Estimated by a model fitted to DFT

formula; theory; remark; work of separation [J/m^2]
Mo(110) on rock salt-structured NaF(001); estimated r2SCAN+rVV10; this method failed a lab check: a work of adhesion's change between two substrates; 0.36
cubic MgAg(100) deposited on cubic YSe(100); estimated r2SCAN+rVV10; -; 1.02
Im-3m Na(110) on Fddd Ag2SO4(011); estimated r2SCAN+rVV10; this method failed a lab check: work of separation; 1.55
cubic ScRh3(100) deposited on cubic Ge(100); estimated r2SCAN+rVV10; this method failed a lab check: work of separation; 4.43
rhombohedral KDyS2(10-14) deposited on orthorhombic BaCu4S3(011); estimated r2SCAN+rVV10; -; 0.8
cubic Rh(110) deposited on orthorhombic Ag2GeS3(100); estimated r2SCAN+rVV10; this method failed a lab check: work of separation; 2.04
monoclinic Ni5Ge3(110) deposited on hexagonal YSi2(10-11); estimated r2SCAN+rVV10; -; 2.58
trigonal ZrTe2(0001) deposited on orthorhombic SnS(100); estimated r2SCAN+rVV10; this method failed a lab check: work of separation; 0.34
Tl(0001) on rock salt-structured KCl(110); estimated r2SCAN+rVV10; this method failed a lab check: a work of adhesion's change between two substrates; 0.33
Pm-3m BaNbO3(100) on Ccce AuSn4(010); estimated r2SCAN+rVV10; -; 1.03
Na(110) on Al-ended LiAlO2(101) (γ-LiAlO2 structure); estimated r2SCAN+rVV10; this method failed a lab check: a work of adhesion's change between two substrates; 1.12
cubic ScNi2(100) deposited on hexagonal VP(10-10); estimated r2SCAN+rVV10; -; 3.35